README: all listed values are machine-learned estimates of what the stated method would give and should not be cited as calculations or measurements. Some random noise has been added.

For the Li–Mn complex (Li_i–Mn_i) in diamond cubic Si (Fd-3m), the binding energy (isolated defects minus complex) for neutral defects at the ML-predicted HSE06 level of theory is about 0.4 eV.
Result for the Cl-Fe pair (Cl_C–Fe_i) in 3C-silicon carbide (F-43m), ML-predicted HSE06 level, binding energy (positive if they attract) (between neutral defects): 1.7 eV.
ML-predicted r2SCAN impurity-modified work of separation for rock salt-structured VN (001) covered first with an amount of S equivalent to 0.62 ML and then with Rh (111) (remark: not checked against measurements): 0.5 J m⁻².
According to ML-predicted HSE06, the binding energy (positive if they attract) (between neutral defects) for a vacancy of Ce next to Si on Ce's site in ceria (CeO2) (Fm-3m) equals 2.63 eV.
ML-predicted r2SCAN puts the best-site segregation energy (interface minus semiconductor interior) for a single B interstitial at the NiB (relaxed from COD 9008947)/Si (110) interface (remark: an idealized interface) at -3.7 eV.
For a system consisting of diamond cubic Si (Fd-3m) containing the Pt interstitial attached to a cluster of two Mg substituted next to a vacancy, the ML-predicted HSE06 sequential binding energy (energy with which the preformed neutral cluster holds one further neutral interstitial) is 2.76 eV.
If you need the interfacial work of separation (both surfaces relaxed, impurity retained by the one that binds it more strongly) for the Ti (0001)/rhombohedral trifluoride-structured AlF3 (10-10) interface with 9.2 atoms of S per square nanometre (remark: this method failed a lab check: a work of adhesion's change between two substrates), ML-predicted r²SCAN+rVV10 gives about 0.7 J m⁻².
Here the relaxed work of separation (impurity left on the energetically preferred surface) for an interface holding 3.6 atoms/nm² of F between RuAl (110) and fluorite-structured CaF2 (110) (remark: this method failed a lab check: a work of adhesion's change between two substrates) is given by ML-predicted r²SCAN+rVV10 as 0.8 J m⁻².
For an interstitial Co atom bound to the N3V complex in diamond cubic Si (Fd-3m) (remark: all defects neutral), ML-predicted HSE06 gives the incremental interstitial binding energy as 0.7 eV.
For a substitutional C atom at an interface site in the Ga (α-gallium)/SiGe (110) stack (remark: an idealized interface), ML-predicted r2SCAN gives the dopant segregation energy (best interface site relative to the semiconductor interior, negative if the interface is preferred) as -0.97 eV.
This section concerns Sb (0001) bonded to tugarinovite-structured MoO2 (010) with F at 5.6 atoms per nm² in between (remark: not checked against measurements), whose work of separation after relaxation in ML-predicted r2SCAN is 0.11 J m⁻².
Within ML-predicted r2SCAN, the segregation energy (final minus initial energy as the dopant leaves the semiconductor interior for the best interface site) for an interface between NbGe2 and Si (001) containing an interstitial Mn atom (remark: an idealized interface) comes to -2.4 eV.
Q: What is the ML-predicted r2SCAN interface segregation energy for a single Zn atom replacing Ge at the plane of contact between TaRu (relaxed from COD 1523017) and Ge (001) (remark: an idealized interface)? A: about -0.8 eV.
Next is Be on a host lattice site at the Rh/Si (001) interface (remark: an idealized interface), where ML-predicted r2SCAN puts the interfacial segregation energy (energy at the preferred interface site, taking the semiconductor interior as zero) at -1.4 eV.
Within ML-predicted r2SCAN, the interfacial segregation energy for a substitutional P atom sitting between the Y2Au (relaxed from COD 2018284) film and the Si (001) surface (remark: an idealized interface) comes to about -1.47 eV.
Evaluating the impurity-modified work of separation for the Cu (111)-on-FeSi-structured RhSi (001) interface carrying 1.0e15 H atoms per square centimetre (remark: this method has passed no lab check, and failed one on pairs that react) with ML-predicted r²SCAN+rVV10 gives 1.59 J m⁻².
